compound; space group; method; Weiss temperature θ_W [K]
RbMoBr3; C2/c, No. 15; ML-r²SCAN+U+rVV10; -240